Estimates for ideal, clean interfaces

Task: estimate the ML-predicted r2SCAN+rVV10 result for PtSi(100) with a TiH<sub>2</sub>(101) overlayer.
Answer: work of separation 2.11 J/m²